Ca₅In₃ (space group P6₃/mcm, hexagonal) | ML-r²SCAN+rVV10 | shear modulus 16 GPa
Ti₂Ta₅Nb (space group I4/mmm, tetragonal) | ML-r2SCAN | shear modulus 47 GPa
Sc₂CBr (space group P4mm, tetragonal) | ML-r²SCAN+D4 | shear modulus 53 GPa
Rb2Ba4La7O12 (space group Pmn21) | ML-r2SCAN | shear modulus 27 GPa